Approximate values: calculated results with some random noise added.

Entry for ML phosphorene/W(100) (remark: the sheet didn't stay whole): approximate r2SCAN+rVV10 energy per unit area to separate the interface into unrelaxed slabs = 6.90 J/m^2.
Approximate r2SCAN (Ansatz, relaxing) puts the energy of segregation per defect for the C-doped Cu Σ5(310) GB (interstitial site 1) at about -0.9 eV.
With the approximate HSE06 functional, the (-4/-2) charge transition level below the CBM for the complex formed by a La-site vacancy and substitutional Si on the Al site in rhombohedral perovskite LaAlO3 (remark: at or just beyond a band edge in HSE06) works out to about -0.19 eV.
Approximate r2SCAN+rVV10 with HSE06 band edges puts the p-type SBH for P6/mmm TaB2(10-11) on Imma NiFe2O4(100) [spinel (110)] (remark: this method failed a lab check: a barrier's change between two metals on one substrate) at 1.72 eV.
This section concerns Si0.75Ge0.25 on (110) Si with Se substitution for either Ge or Si at the interface (at a coverage of 1.19 × 10¹⁴ atoms cm⁻²) (remark: the alloy is an ordered stand-in), whose energy difference ΔE for Ge-site substitution in the first Si0.75Ge0.25 atomic layer, measured from the main interface site in approximate HSE06 is 0.0 eV.
This section concerns Bi(0001) on SnO2(101) (rutile structure) (remark: this method failed a lab check: a work of adhesion's change between two substrates), whose work of separation in approximate r2SCAN+rVV10 is about 0.9 J/m^2.
Method: approximate HSE06; property: band line-up shift (Si0.75Ge0.25 minus Si); structure: Si0.75Ge0.25 on (110) Si with N substitution for either Ge or Si at the interface (at a coverage of 1.19 × 10¹⁴ atoms cm⁻²) (remark: another sort of site lies lower; the alloy is an ordered stand-in); value: 0.00 eV.
For the complex formed by substitutional Zn on the In site and substitutional Be on the In site in InP (remark: the host may rearrange around Be_In–Zn_In(0)), the pair binding energy (neutral defects, positive if bound) expected from approximate HSE06 is about 0.73 eV.
With approximate HSE06, the segregation energy from bulk Al0.25Ga0.75N for substitutional Be on the Al or Ga site at the Al0.25Ga0.75N/GaN(0001) heterointerface (at a coverage of 2.85 × 10¹⁴ atoms cm⁻²) is about 0.0 eV.
Approximate HSE06 | the complex formed by the O self-interstitial and substitutional Si on the Hf site in monoclinic HfO2 (P21/c) | metastable (-1/0) charge transition level above the VBM | 3.03 eV
We report the approximate HSE06 pair binding energy (neutral defects, positive if bound) for In on Sn's site next to a vacancy of O in rutile SnO2 (P42/mnm) as about 2.97 eV.
We report the approximate HSE06 pair binding energy (neutral defects, positive if bound) for Sc on Mg's site next to Ti on Mg's site in MgO (Fm-3m) as about 0.93 eV.
For wide sample 3 of the a-Ti0.50(Si,Ge)0.50/Si0.5Ge0.5 interface with the Ge atom at film site 17 replaced by In (coordination shell of 5 Ti, 1 Ge and 3 Si), approximate r2SCAN (VASP, unrelaxed) gives the electron injection barrier shift as about -0.1 eV.
Approximate HSE06 with spin–orbit coupling puts the electron injection barrier shift for Al for Si in the film (site 1, with 4 Ti and 3 Si as neighbours) at a contact of amorphous Ti0.50Si0.50 on Si, sample 3 at 0.05 eV.
The approximate r2SCAN E_rel (lowest found at r = 3.85 Å, q = +1, zero at the nearest pair) for the complex formed by a C substitutional and an As substitutional in Si is -0.48 eV.
Evaluating the metastable (-1/0) charge transition level above the VBM for the complex formed by Cu in an interstitial position and substitutional La on the Al site in α-Al2O3 (remark: the host may rearrange around La_Al–Cu_i(-1)) with approximate HSE06 gives 6.53 eV.
With exchange and correlation described by approximate r2SCAN, the migration energy barrier Em parallel to the (0 0 1) plane for Ti diffusing interstitially in MoS2 (P63/mmc, bulk 2H, +2 charge state, unpaired electrons: 2) (remark: r2SCAN's barrier changed by -0.16 eV from the smaller supercell to the larger, so it may not be converged in the cell's size) is about 0.8 eV.
In approximate HSE06 with spin–orbit coupling, the ΔEv (Hg0.4375Cd0.1875Mg0.375Se0.9375Te0.0625 relative to In0.125Ga0.875Sb) associated with Hg0.4375Cd0.1875Mg0.375Se0.9375Te0.0625/In0.125Ga0.875Sb on GaSb(110) is about -1.4 eV.
